Estimates, from a fitted model

Each compound, then its ML-estimated elastic stiffness constant C11 [GPa]
Co0.75Xe0.25F2, 83
Co-Sn compound Co0.47Sn0.53, 227
Li-Mn-Al compound Li2MnAl, 59
scandium gallium oxide (ScGa5O9), 239
AgSi, 138
V0.24Ir0.76, 516
Nb0.7Mo0.3, 305
Ba4CaF10, 103
Li6CdBr8, 32.9
Pd-Na compound Pd0.8Na0.2, 174
Al3Br2N5Ti2, 248
potassium praseodymium bromide (KPrBr4), 34.4
Al0.6Si0.2Co6.32W0.88, 286
Zn-Ni compound ZnNi3, 210
Pd-Au compound Pd0.972Au0.028, 234
Hf-Fe compound HfFe, 332
silver silicide (Ag0.96Si0.04), 131
cesium sodium chromium sulfide (Cs3NaCr2S8), 30.5
zinc fluorozirconate (ZnZrF6), 41.1
TbNi2Ge2C (I4/mmm), 230
O3Sb3.95Te3.05, 88
SnAsRu4, 288
Cl2GeMo5, 220
Ta-W compound Ta0.93W0.07, 288